ML-r2SCAN+rVV10 predicts that one lithium and one sulfur atom with their lattice sites swapped in LiHf2S4 (Fd-3m) (charge: 0) has an energy cost of swapping two nearby atoms of 3.31 eV.
ML-r2SCAN+U predicts that a (001) slab of GeMo2O5 (Cmcm) (from the bulk band edges) has an ionization potential (IP) of 5.11 eV.
ML-r2SCAN with HSE06 band edges predicts that GaN(000-1) contacted by Mo3Ga (remark: this method failed a lab check) has an Ec − EF at the interface of 1.02 eV.
ML-r2SCAN+U predicts that Ca2MnNbO6 (P21/m) has an effective mass of a hole (m*h) of 3.06 m_0.
ML-r2SCAN+D3 predicts that a-Ge22Sb19Se59 (remark: a learned potential made the glass) has a formation energy of -0.17 eV per atom.
ML-r2SCAN+rVV10 gives a-In0.45Zn0.33Ga0.22O1.335 (remark: a learned potential made the glass) a modulus of elasticity in tension of 104 GPa.
ML-DFT-r2SCAN gives Tl2PAs (I-42d) a heat of formation of 0.06 eV per atom.
ML-r2SCAN+rVV10 predicts that Hf-ended HfB2(0001) (aluminium diboride type) with an Ir(111) overlayer (remark: this method failed a lab check) has a work of separation of 6.30 J/m2.
ML-r2SCAN+rVV10 gives a-Zr0.53Y0.47OxNy (N/(N+O) = 0.39) (remark: a learned potential made the glass) a formation energy of -2.91 eV per atom.
ML-HSE06 with spin–orbit coupling predicts that the junction between Hg0.6875Cd0.3125S and In0.375Al0.625As0.75Sb0.25, pseudomorphic on InP(001) (remark: this method failed a lab check) has a valence band discontinuity ΔEv (positive if higher in Hg0.6875Cd0.3125S) of -0.77 eV.
ML-r2SCAN with HSE06 band edges gives a S dopant on a F site in BaSr3F8 (Pm-3m) (remark: further charges may be stable) a (+1/0) level relative to the valence band maximum of 3.43 eV.
ML-r2SCAN+rVV10 gives La2SiO5(−101) (X1 oxyorthosilicate type) with an AgMg(110) overlayer (remark: this method failed a lab check) a work of separation of 0.95 J/m2.